Properties predicted by machine learning for materials that may not exist (not calculations)

With ML-r2SCAN on a learned potential's paths, we obtain for nitrogen hopping between interstitial positions in orthorhombic BGaN2 in Pmc21 (path: the easiest) a migration barrier of 1.17 eV. Calculations on sulfur vacancy diffusion in orthorhombic SmSeS in Pnma (path: the easiest) with ML-r2SCAN on a learned potential's paths yield a migration barrier of 1.17 eV. With ML-r2SCAN on a learned potential's paths, we obtain for strontium vacancy diffusion in trigonal Sr5Nb4O15 in P-3m1 (ion charge: 2, path: the easiest) a migration barrier of 0.74 eV. With ML-HSE06 on a learned potential's paths, we obtain for tin vacancy diffusion in orthorhombic Mg2SnSiN4 in Pmn21 (ion charge: 2, path: the easiest) a migration barrier of 1.80 eV. With ML-r2SCAN on a learned potential's paths, we obtain for magnesium vacancy diffusion in monoclinic Mg5SrO6 in C2/m (ion charge: 2, path: the easiest) a migration barrier of 1.37 eV. Calculations on iridium hopping between interstitial positions in cubic MgIr in Pm-3m (path: the easiest) with ML-r2SCAN on a learned potential's paths yield a migration barrier of 0.55 eV. Calculations on indium hopping between interstitial positions in orthorhombic InBiS3 in Pnma (ion charge: 3, path: the easiest) with ML-HSE06 on a learned potential's paths yield a migration barrier of 0.73 eV. With ML-HSE06 on a learned potential's paths, we obtain for zinc vacancy diffusion in tetragonal Zn2SSe in P-4m2 (ion charge: 2, path: the easiest) a migration barrier of 1.12 eV. Calculations on palladium hopping between interstitial positions in orthorhombic RhPdB in Fdd2 (path: the easiest) with ML-r2SCAN on a learned potential's paths yield a migration barrier of 0.46 eV. Calculations on zinc hopping between interstitial positions in wurtzite-derived Zn3MoN4 (ion charge: 2, path: the easiest) with ML-HSE06 on a learned potential's paths yield a migration barrier of 0.31 eV. With ML-r2SCAN on a learned potential's paths, we obtain for indium vacancy diffusion in monoclinic CsInSb2As2 in C2 (ion charge: 3, path: the easiest) a migration barrier of 1.15 eV. With ML-HSE06 on a learned potential's paths, we obtain for Mg migration by the interstitial mechanism in MgCN2 in I-42d (charge: 2, path: the easiest) a migration barrier of 0.36 eV. Calculations on calcium vacancy diffusion in rhombohedral CaMg4O8 in R-3m (ion charge: 2, path: the easiest) with ML-r2SCAN+U on a learned potential's paths yield a migration barrier of 1.62 eV. Calculations on magnesium hopping between interstitial positions in orthorhombic KMgBi in Pnma (ion charge: 3, path: the easiest) with ML-r2SCAN+rVV10 on a learned potential's paths yield a migration barrier of 0.44 eV. Calculations on cadmium vacancy diffusion in orthorhombic CdNiTi2O7 in Cmcm (ion charge: 3, path: the easiest) with ML-r2SCAN on a learned potential's paths yield a migration barrier of 1.63 eV. With ML-HSE06 on a learned potential's paths, we obtain for lithium vacancy diffusion in cubic Li3TaO4 (lithium orthotantalate) in I-43m (ion charge: 1, path: the easiest) a migration barrier of 0.47 eV. With ML-HSE06 on a learned potential's paths, we obtain for oxygen vacancy diffusion in tetragonal BaCa3Ti4O12 in I4mm (ion charge: -2, path: the easiest) a migration barrier of 0.49 eV. Calculations on Zn migration by the vacancy mechanism in Zn2TeSe in P-4m2 (charge: 2, path: the easiest) with ML-HSE06 on a learned potential's paths yield a migration barrier of 1.09 eV. Calculations on zinc hopping between interstitial positions in hexagonal ZnO (zinc oxide) in P63mc (ion charge: 2, path: the easiest) with ML-HSE06 on a learned potential's paths yield a migration barrier of 0.34 eV. With ML-HSE06 on a learned potential's paths, we obtain for germanium hopping between interstitial positions in orthorhombic GeTe (germanium telluride) in Pnma (ion charge: 2, path: the easiest) a migration barrier of 0.21 eV. Calculations on O migration by the vacancy mechanism in K2(NO3)(N3) in P-421m (charge: -2, path: the easiest) with ML-HSE06 on a learned potential's paths yield a migration barrier of 0.77 eV. Calculations on selenium vacancy diffusion in cubic AlSe (aluminum monoselenide) in Fm-3m (path: the easiest) with ML-r2SCAN on a learned potential's paths yield a migration barrier of 1.12 eV. Calculations on barium vacancy diffusion in monoclinic Ba4Am2Nb2Cu3NiO16 in P21 (ion charge: 2, path: the easiest) with ML-HSE06 on a learned potential's paths yield a migration barrier of 2.26 eV. With ML-r2SCAN on a learned potential's paths, we obtain for yttrium vacancy diffusion in monoclinic Y3ScSb12Se24 in Pm (ion charge: 1, path: the easiest) a migration barrier of 1.66 eV. With ML-r2SCAN on a learned potential's paths, we obtain for platinum vacancy diffusion in orthorhombic Zr3Pt in Cmcm (path: the easiest) a migration barrier of 1.74 eV. With ML-r2SCAN+U on a learned potential's paths, we obtain for fluorine vacancy diffusion in tetragonal Ba3Sr2F10 in P-4m2 (ion charge: -1, path: the easiest) a migration barrier of 0.31 eV. With ML-HSE06 on a learned potential's paths, we obtain for strontium vacancy diffusion in rhombohedral Sr3Nb2O8 in R-3m (ion charge: 2, path: the easiest) a migration barrier of 1.02 eV. Calculations on Cd migration by the vacancy mechanism in Cd2SnO4 in Imma (charge: 2, path: the easiest) with ML-r2SCAN on a learned potential's paths yield a migration barrier of 0.48 eV. Calculations on zinc vacancy diffusion in cubic Zn4S3Se in Fm-3m (ion charge: 2, path: the easiest) with ML-r2SCAN+rVV10 on a learned potential's paths yield a migration barrier of 0.76 eV. Calculations on sodium vacancy diffusion in hexagonal Na2O2 (sodium peroxide) in P63/mmc (ion charge: 1, path: the easiest) with ML-r2SCAN on a learned potential's paths yield a migration barrier of 0.36 eV. With ML-r2SCAN on a learned potential's paths, we obtain for bismuth vacancy diffusion in tetragonal Bi2S2Se in I4/mmm (ion charge: 3, path: the easiest) a migration barrier of 1.06 eV. Calculations on gold vacancy diffusion in monoclinic Y6Au2TeSe3 in C2/m (path: the easiest) with ML-r2SCAN on a learned potential's paths yield a migration barrier of 1.97 eV.